compound  space group  system  theory  remark  result
a-Ga15Ge11Sb27Se47 (at.%)  -  -  ML-r2SCAN+D3  a learned potential made the glass  formation energy -0.3 eV/atom
GaSb (110)/Hg2GeSe4 (001) heterojunction  -  -  ML-r2SCAN+rVV10 with HSE06 band edges  -  valence offset (film less substrate) 1.1 eV
Ca3WO6 (tricalcium tungstate)  R-3, No. 148  substitutional F impurity at the O site (FO), at the chemical potential limit most favorable to the defect  ML-r2SCAN with HSE06 band edges  further charges may be stable  formation energy with Fermi level in mid gap -0.6 eV
W2Se3S  P-6m2, No. 187  300 K  ML-r2SCAN+rVV10  -  isotopically pure lattice thermal conductivity 64 W/(m K)
NbLaRa2O6  C2/m, No. 12  -  ML-HSE06 hybrid DFT  -  electronic permittivity 4.3
NiTaPt2  P63/mmc, No. 194  -  ML-r2SCAN meta-GGA  -  bulk modulus 268 GPa
NaTl5Ag4S10  R3m  -  ML-r2SCAN+rVV10  -  energy of formation -0.3 eV per atom
U2V2O11 (uranyl pyrovanadate)  P21/c, No. 14  neutral O vacancy (Vac(O)), O-rich limit  ML-r2SCAN+rVV10  -  defect formation energy 3.1 eV
CaI2 (calcium diiodide)  Pnna, No. 52  -  ML-HSE06 hybrid DFT  -  electronic permittivity 3.5
CrB/Si (110), with C segregation  -  -  ML-r2SCAN with HSE06 band edges  this method failed a lab check  electron barrier 0.5 eV
Pr(SO4)Cl  P21/c  -  ML-r2SCAN meta-GGA  4f levels left out  estimated band gap 5.3 eV
(131) Pt3CoFe4 surface  Cmmm, No. 65  -  ML-BEEF-vdW, on RPBE's structures  -  adsorption energy of CH3 by BEEF-vdW 0.6 eV
Tl4OTe  P21/m  -  ML-r2SCAN meta-GGA  -  bulk modulus 17 GPa
Zn6RhCa2  P-3m1, No. 164  -  ML-r2SCAN meta-GGA  -  shear modulus 22 GPa
face-centered cubic gold  -  hafnium dissolved at low concentration  ML-r2SCAN meta-GGA  -  heat of solution from its element -1.8 eV
Li3SbS3 (lithium thioantimonate(III))  P213, No. 198  (111) facet  ML-r2SCAN meta-GGA  -  surface energy 0.4 J/m²
(213) Au2Hf surface  I4/mmm, No. 139  -  ML-r2SCAN meta-GGA  -  work function 4.5 eV
Y0.5Bi0.5ScO3/Ba0.5Pb0.5HfO3 on KNbO3(001)  -  -  an ML model of a dielectric-dependent hybrid+SOC  this method failed a lab check  electron barrier from the first layer into the second -0.8 eV
(110) NaCsF2 surface  P4/nmm, No. 129  from the bulk band edges  ML-r2SCAN meta-GGA  -  ionization potential 6.3 eV
(10-12) CdPb2Br6 surface  P-3, No. 147  -  ML-r2SCAN+rVV10  -  surface energy 0.2 J/m²
amorphous Y75B21La4 oxynitride with 40% N  -  -  ML-r2SCAN+rVV10  a learned potential made the glass  formation energy -2.8 eV/atom
In3LaN4  Pmn21  -  ML-r2SCAN meta-GGA  -  estimated band gap 0.7 eV
Ge0.3125Si0.6875/Ge0.75Si0.25, strained to Ge (001)  -  -  ML-HSE06+SOC  this method failed a lab check  electron barrier from the first layer into the second 0.4 eV
(010) Ga3ZnV4 surface  Pmna, No. 53  -  ML-r2SCAN meta-GGA  -  surface energy 1.7 J/m²
Cr2MgBaO8  P-3m1, No. 164  -  ML-r2SCAN meta-GGA  -  shear modulus 28 GPa
PtV3  P63/mmc, No. 194  -  ML-r2SCAN meta-GGA  without LO-TO splitting  top optical phonon 305 cm⁻¹
Bi4FeTe7  C2/m  (010) surface, from the bulk band edges  ML-r2SCAN meta-GGA  -  ionization potential 4.7 eV
Ga6Sc18Eu6Ge10C3  P4/mmm, No. 123  -  ML-r2SCAN meta-GGA  -  shear modulus 58 GPa
CoTh2  P-1, No. 2  -  ML-r2SCAN meta-GGA  -  estimated band gap 0.0 eV
BeSiAsP  Pmm2, No. 25  P vacancy (VP)  ML-DD-RSH-CAM  further charges may be stable  transition level above valence band (0/-1) 1.2 eV
Fe4Al4Nb3  P21, No. 4  -  ML-r2SCAN meta-GGA  without LO-TO splitting  top optical phonon 409 cm⁻¹
(101) Bi3Zr2Lu surface  P4222, No. 93  -  an ML model of the study of adsorption in HSE06 (starting from r2SCAN's structures)  -  adsorption energy of OH by HSE06 -2.1 eV